Surrogate-model predictions

formula & method & remark & result \\
\hline
P4/mmm manganese aluminum (001) on I4̄ CZTS(100) & ML-estimated r2SCAN+rVV10 & this method failed a lab check: work of separation & ideal work of separation (W_sep) 2.2 J m⁻² \\
Cmmm BiTi8O7(010) on Fm-3m LaP(100) & ML-estimated r2SCAN+rVV10 & this method failed a lab check: work of separation & ideal work of separation (W_sep) 1 J m⁻² \\
Fd3̄m zinc gallate (110) on P4̄m2 AlInAs₂(112) [zincblende (110)] & ML-estimated r2SCAN+rVV10 & - & ideal work of separation (W_sep) 1.4 J m⁻² \\
Fm3̄m platinum(111) on Pnma TcP₃(100) & ML-estimated r2SCAN+rVV10 & this method failed a lab check: work of separation & ideal work of separation (W_sep) 3.2 J m⁻² \\
cobalt(0001) on an ilmenite-type zinc metatitanate (101̄4) substrate & ML-estimated r2SCAN+rVV10 & this method failed a lab check: a work of adhesion's change between two substrates & separation work 1.5 J m⁻² \\
Fm-3m Pt(111) on Fddd TiSi2(111) & ML-estimated r2SCAN+rVV10 & - & ideal work of separation (W_sep) 4.1 J m⁻² \\
Pmmn copper germanide (001) on P6̄m2 tungsten mononitride (101̄0) & ML-estimated r2SCAN+rVV10 & - & ideal work of separation (W_sep) 1.3 J m⁻² \\
Pm3̄m LaPb₃(100) on C2/m zinc metavanadate (101̄) & ML-estimated r2SCAN+rVV10 & this method failed a lab check: work of separation & ideal work of separation (W_sep) 1.7 J m⁻² \\
Cmc2₁ barium magnesium fluoride (010) on R3m indium monoselenide (0001) & ML-estimated r2SCAN+rVV10 & - & ideal work of separation (W_sep) 0.2 J m⁻² \\
Pmn2₁ silver thiophosphate (100) on Pnma bismuth trifluoride (010) & ML-estimated r2SCAN+rVV10 & - & ideal work of separation (W_sep) 0.4 J m⁻² \\
Cmcm scandium digermanide (010) on P4̄m2 CdZnTe₂(001) [zincblende (100)] & ML-estimated r2SCAN+rVV10 & this method failed a lab check: work of separation & ideal work of separation (W_sep) 1.1 J m⁻² \\
Ni(001) on LaInO3(001) (orthorhombic perovskite structure) & ML-estimated r2SCAN+rVV10 & this method failed a lab check: a work of adhesion's change between two substrates & separation work 2.1 J m⁻² \\
Pnma zirconium monogermanide (010) on C2/c strontium germanate (111̄) & ML-estimated r2SCAN+rVV10 & this method failed a lab check: work of separation & ideal work of separation (W_sep) 1.5 J m⁻² \\
P4₁32 Mo₃Al₂C(100) on P6₃/mmc hafnium(101̄0) & ML-estimated r2SCAN+rVV10 & - & ideal work of separation (W_sep) 4.5 J m⁻² \\
Pmmn Cu₃Sn(100) on P4₂/m La₂Pd₂O₅(110) & ML-estimated r2SCAN+rVV10 & this method failed a lab check: work of separation & ideal work of separation (W_sep) 1.3 J m⁻² \\
I4/mmm indium(101) on I4/mcm thallium indium ditelluride (110) & ML-estimated r2SCAN+rVV10 & this method failed a lab check: work of separation & ideal work of separation (W_sep) 0.7 J m⁻² \\